Calculated results with some random noise added

1. Al2O3, Zr on interstitial sites in charge state +2, corundum: approximate r2SCAN migration enthalpy (along [0 0 1]) 2.96 eV
2. silicon, Bi_Si substitutional defect immediately neighbouring one S atom in place of a host Si atom: approximate HSE06 binding energy (positive if they attract) (Bi_Si(0) + S_Si(0) → Bi_Si–S_Si(0)) 1.51 eV
3. HfO2 [Pca21], strontium hopping via vacancies, polar orthorhombic, on Hf's site, paired with a vacancy of Hf, charge -6: approximate HSE06 activation energy for migration (along [0 0 1]) 3.31 eV
4. Hf0.5Zr0.5O2 in hafnia's polar orthorhombic form, with Hf and Zr in alternate (001) planes, Mg substituting for Hf in the first coordination shell of Si occupying one Hf site: approximate HSE06 (remark: some electrons of Mg_Hf–Si_Hf(-4) may be the host's own; Mg_Hf–Si_Hf(-4) may not be converged) transition level above valence band (-2/-4) 4.95 eV
5. bixbyite In2O3 [Ia-3], Hf on the In site beside C substituting for O: approximate HSE06 (remark: at or just beyond a band edge in HSE06) 0/-1 ionization level above the VBM 2.67 eV
6. wurtzite GaN, Sn on Ga's site next to interstitial H: approximate HSE06 charge-conserving binding energy for Sn_Ga(+1) + H_i(+1) → Sn_Ga–H_i(+2) -0.33 eV
7. SiC, +3 state of Sb atom at an interstitial site, 3C: approximate r2SCAN (remark: r2SCAN's barrier changed by -0.59 eV from the smaller supercell to the larger, so it may not be converged in the cell's size; In r2SCAN a form with the displaced host atom further from the guest, or the host further rearranged, lies up to 0.5 eV below the lowest compact form) long-range migration barrier (in all three dimensions) 3.43 eV
8. rutile GeO2, vacancy of Ge next to a vacancy of O: approximate HSE06 (remark: v_Ge–v_O can rearrange into a lower defect; v_Ge(-4) may not be converged; v_Ge can rearrange into a lower defect) pair binding energy for a Fermi level at the conduction band's bottom 2.14 eV